ReSrF6 (R-3, #148)
functional: ML-r²SCAN
clamped-ion dielectric permittivity ε(∞): 2.2

KRbSnH6O6 (R-3)
functional: ML-r²SCAN
clamped-ion dielectric permittivity ε(∞): 2.5

Mg8GeSb4 (Fd-3m, #227)
functional: ML-r²SCAN and r²SCAN+rVV10
clamped-ion dielectric permittivity ε(∞): 11

Zr6Sr3F20 (P-3c1, #165)
functional: ML-r²SCAN
electronic contribution to the dielectric constant from r2SCAN: 3.6

AlMg7Li7P8 (P63mc, #186)
functional: ML-r²SCAN
clamped-ion dielectric permittivity ε(∞): 6.5

mercuric selenide (P41212, #92)
functional: ML-HSE06
clamped-ion dielectric permittivity ε(∞): 9

Ca4Sb2Te (I-42d, #122)
functional: ML-r²SCAN and r²SCAN+rVV10
clamped-ion dielectric permittivity ε(∞): 9

CoCu2SiSe4 (I-42m, #121)
functional: ML-r²SCAN and PBEsol+U
clamped-ion dielectric permittivity ε(∞): 12

Mg2BiSbO6 (R3)
functional: ML-r²SCAN
clamped-ion dielectric permittivity ε(∞): 4.4

Ag3NaO2 (Ibam, #72)
functional: ML-r²SCAN
clamped-ion dielectric permittivity ε(∞): 6.1

Sn2Pd3O10 (Cmm2, #35)
functional: ML-r²SCANh
clamped-ion dielectric permittivity ε(∞): 7.4

PbRb4S4 (P-1, #2)
functional: ML-r²SCAN
clamped-ion dielectric permittivity ε(∞): 3.5

RbGdMo2O8 (P4/nnc)
functional: ML-HSE06
clamped-ion dielectric permittivity ε(∞): 3.3

Mg3B2N4 (Pmn21, #31)
functional: ML-r²SCAN and HSE06
clamped-ion dielectric permittivity ε(∞): 3.5

In4LaRbCl8 (Pnnm, #58)
functional: ML-r²SCAN
electronic contribution to the dielectric constant from r2SCAN: 3.9

SnLaS3 (P21/c, #14)
functional: ML-HSE06, on the structure from r²SCANh
ion-clamped dielectric constant from the HSE06 hybrid functional: 6.7

In2Ba3O6 (P1, #1)
functional: ML-r²SCAN
electronic contribution to the dielectric constant from r2SCAN: 4.1

Hg2ZrF8 (I-42m)
functional: ML-HSE06
clamped-ion dielectric permittivity ε(∞): 2.8

AlNO4 (Fmmm, #69)
functional: ML-r²SCAN
electronic contribution to the dielectric constant from r2SCAN: 2.4

SrZn2V2O8 (R-3)
functional: ML-HSE06
clamped-ion dielectric permittivity ε(∞): 3.8

Ge2ZrO6 (P42/mnm, #136)
functional: ML-r²SCAN
electronic contribution to the dielectric constant from r2SCAN: 4.4

MgAg2GeTe4 (I-42m, #121)
functional: ML-r²SCAN
electronic contribution to the dielectric constant from r2SCAN: 10

K3Fe3AgRhPb4F24 (I-4)
functional: ML-r²SCAN
clamped-ion dielectric permittivity ε(∞): 3.0

Sn2Zr7CaCs17I35Br16 (I4mm, #107)
functional: ML-HSE06
clamped-ion dielectric permittivity ε(∞): 3.7

Bi2TaSbO8 (P-3, #147)
functional: ML-r²SCAN
clamped-ion dielectric permittivity ε(∞): 5.2

ordered Ti0.75Hf0.25O2 (P2, #3)
functional: ML-r²SCANh
clamped-ion dielectric permittivity ε(∞): 5.6

SnRhSbO6 (P42nm, #102)
functional: ML-r²SCAN
clamped-ion dielectric permittivity ε(∞): 5.4

HCuVO4 (Imma, #74)
functional: ML-r²SCAN and HSE06
clamped-ion dielectric permittivity ε(∞): 4.3

FeNa5F8 (Cmmm, #65)
functional: ML-r²SCAN+U and HSE06
clamped-ion dielectric permittivity ε(∞): 1.9

cesium arsenic bromide (P-3m1, #164)
functional: ML-r²SCAN and r²SCAN+rVV10
clamped-ion dielectric permittivity ε(∞): 4.6

K4MgFeSiSnS8 (Pm, #6)
functional: ML-r²SCAN
clamped-ion dielectric permittivity ε(∞): 4.1

gadolinium fluoride sulfate (R3m, #160)
functional: ML-HSE06
clamped-ion dielectric permittivity ε(∞): 2.5